Estimated by a model fitted to DFT

| compound | space group | case | method | kinetic barrier to long-range diffusion [eV] |
|---|---|---|---|---|
| GaAs | F-43m | interstitial Pd diffusion, zinc-blende, charge +2 | ML-estimated r2SCAN | 0.63 |